Estimates for ideal, clean interfaces

1. Hf₂S(10-10) [P6₃/mmc]/ScPt₃(111) [Pm-3m]: ML-predicted r2SCAN+rVV10 work of separation 3.12 J/m²
2. P4/mbm YB4(100) on P-3m1 Ta2C(0001): ML-predicted r2SCAN+rVV10 work of separation 3.12 J/m²
3. Ti₂C(111) [Fd-3m]/LaB₆(111) [Pm-3m]: ML-predicted r2SCAN+rVV10 work of separation 4.16 J/m²
4. I4/mmm TiAl3(112) on Pnma TiSi(110): ML-predicted r2SCAN+rVV10 work of separation 2.66 J/m²
5. Be(0001) on top of Na₂O(111) (antifluorite structure): ML-predicted r2SCAN+rVV10 (remark: this method failed a lab check: a work of adhesion's change between two substrates) work of separation 0.6 J/m²
6. CdP₂(100) [Pna2₁]/CaCl₂(110) [Pnnm]: ML-predicted r2SCAN+rVV10 work of separation 0.28 J/m²
7. Ru(10-11) [P6₃/mmc]/K₂S(111) [Fm-3m]: ML-predicted r2SCAN+rVV10 (remark: this method failed a lab check: work of separation) work of separation 0.72 J/m²
8. PtS(001) [P4₂/mmc]/PtO₂(010) [Pnnm]: ML-predicted r2SCAN+rVV10 work of separation 1.28 J/m²
9. Ni(100) [Fm-3m]/FePt(001) [P4/mmm]: ML-predicted r2SCAN+rVV10 work of separation 4.45 J/m²
10. PdCoO₂(01-12) [R-3m]/HgIn(10-14) [R-3m]: ML-predicted r2SCAN+rVV10 work of separation 1.54 J/m²
11. Fe₂B(211) [I4/mcm]/TiTe₂(0001) [P-3m1]: ML-predicted r2SCAN+rVV10 work of separation 1.02 J/m²
12. NdPt₂(110) [Fd-3m]/Bi₂SiO₅(110) [Cmc2₁]: ML-predicted r2SCAN+rVV10 (remark: this method failed a lab check: work of separation) work of separation 2.52 J/m²
13. Mo₃Si(100) [Pm-3n]/Co₂B(110) [I4/mcm]: ML-predicted r2SCAN+rVV10 work of separation 5.14 J/m²
14. SmRh(110) [Pm-3m]/B(01-12) [R-3m]: ML-predicted r2SCAN+rVV10 (remark: this method failed a lab check: work of separation) work of separation 3.65 J/m²
15. Pnma NaMgF3(001) on F-43m CdSe(110): ML-predicted r2SCAN+rVV10 work of separation 0.35 J/m²
16. Mg(10-10) [P6₃/mmc]/MgTiO₃(01-12) [R-3]: ML-predicted r2SCAN+rVV10 (remark: this method failed a lab check: work of separation) work of separation 1.1 J/m²